{"compound": "β-Al1.25In0.25Ga0.5O3/β-Al0.5In0.25Ga1.25O3 on β-Al1.5In0.25Ga0.25O3(010)", "method": "an ML model of a dielectric-dependent hybrid + spin-orbit coupling", "remark": "this method failed a lab check", "hole barrier from the first layer into the second [eV]": -0.26}